Cr<sub>8</sub>Si<sub>2</sub>Pt<sub>2</sub>Se<sub>21</sub>O<sub>8</sub> (P-1) by ML-r2SCAN+U => largest site-resolved magnetic moment 2.88 Bohr magnetons
In<sub>32</sub>IrRh<sub>31</sub> (Immm) by ML-r2SCAN => largest site-resolved magnetic moment 0.322 Bohr magnetons
RuAc<sub>3</sub>N<sub>5</sub> (I4/mcm) by ML-r2SCAN+rVV10 => largest site-resolved magnetic moment 0.62 Bohr magnetons
AlPtGd (Pnma) by ML-r2SCAN => largest site-resolved magnetic moment 7.2 Bohr magnetons
Ag<sub>2</sub>FeCoO<sub>4</sub> (R-3m) by ML-r2SCAN+U => largest site-resolved magnetic moment 4.0 Bohr magnetons
NiCaSrBaC<sub>2</sub> (P2) by ML-r2SCAN => largest site-resolved magnetic moment 0.298 Bohr magnetons
WFe<sub>7</sub>Mg<sub>8</sub>O<sub>16</sub> (P1) by ML-r2SCAN => largest site-resolved magnetic moment 3.39 Bohr magnetons
AlIn12Co4Os2 (Im-3) by ML-r2SCAN => largest site-resolved magnetic moment 1.25 Bohr magnetons
Mn<sub>4</sub>SrO<sub>8</sub> (P-1) by ML-r2SCAN+U => largest site-resolved magnetic moment 3.35 Bohr magnetons
MnHf<sub>2</sub>Te<sub>3</sub> (P2<sub>1</sub>/m) by ML-r2SCAN+rVV10 => largest site-resolved magnetic moment 4.0 Bohr magnetons
NiSc2Te4 (Imma) by ML-r2SCAN => largest site-resolved magnetic moment 1.01 Bohr magnetons
IrBiO<sub>5</sub> (C2/c) by ML-r2SCAN+rVV10 => largest site-resolved magnetic moment 0.47 Bohr magnetons